Properties predicted by machine learning for known or invented materials (not first-principles results):

[ML-r2SCAN] Mn₈Al₂Ru₃Au₃ (space group P3̄m1): bulk resistivity at room temperature = 46.2 μΩ cm
[ML-r2SCAN] SrNb₃S₆ (space group P6₃/mcm): bulk resistivity at room temperature = 102 μΩ cm
[ML-r2SCAN] Sc6TiPd9Pt2 (space group R-3m): bulk resistivity at room temperature = 29.8 μΩ cm
[ML-r2SCAN] Al₄SnB₃Te₈ (space group R3̄m): bulk resistivity at room temperature = 66 μΩ cm
[ML-PBEsol] TaNi2Pd (space group P4/nmm): bulk resistivity at room temperature = 14.4 μΩ cm
[ML-r2SCAN] Mg₉Sn₄ (space group P4₂/mcm): bulk resistivity at room temperature = 35.8 μΩ cm
[ML-r2SCAN] Sc₅P₃ (space group P6₃/mcm): bulk resistivity at room temperature = 73 μΩ cm
[ML-r2SCAN] Pt₄Si (space group P4/nmm): bulk resistivity at room temperature = 10.4 μΩ cm
[ML-r2SCAN] Ti₄Ta₃ (space group P2₁/m): bulk resistivity at room temperature = 129 μΩ cm
[ML-r2SCAN] CaCdOs (space group C2/m): bulk resistivity at room temperature = 36.0 μΩ cm
[ML-PBEsol+SOC] Mg12CuSi3Ni4Rh2 (space group Imm2): bulk resistivity at room temperature = 23.3 μΩ cm
[ML-r2SCAN] CuFe (space group Pm3̄m): bulk resistivity at room temperature = 5.5 μΩ cm
[ML-PBEsol] ScBeSi (space group P-6m2): bulk resistivity at room temperature = 14.1 μΩ cm
[ML-PBEsol+SOC] La₆Ta₃Te₂N₄ (space group C2/m): bulk resistivity at room temperature = 88 μΩ cm
[ML-r2SCAN] ScIn4Ge3 (space group I4/mmm): bulk resistivity at room temperature = 34.3 μΩ cm
[ML-r2SCAN] LaSiIr8Pd8 (space group Pmmm): bulk resistivity at room temperature = 36.1 μΩ cm
[ML-r2SCAN] InSbTe (space group P2₁3): bulk resistivity at room temperature = 69 μΩ cm
[ML-r2SCAN] Pr₂AlGe₄ (space group Pnma): bulk resistivity at room temperature = 64 μΩ cm
[ML-PBEsol+SOC] ZrNb₃S₆ (space group P1): bulk resistivity at room temperature = 121 μΩ cm
[ML-r2SCAN] CaSi₂Ni₂Sn₄ (space group I4/mmm): bulk resistivity at room temperature = 26.6 μΩ cm
[ML-r2SCAN] TbMg₂Ni (space group Cmcm): bulk resistivity at room temperature = 32.2 μΩ cm
[ML-r2SCAN] La₂Rh₁₇ (space group R3̄m): bulk resistivity at room temperature = 61 μΩ cm
[ML-PBEsol+SOC] Ag₃SbTe₄ (space group I4̄2m): bulk resistivity at room temperature = 78 μΩ cm
[ML-r2SCAN] MnPdPtCu (space group I-4m2): bulk resistivity at room temperature = 13.4 μΩ cm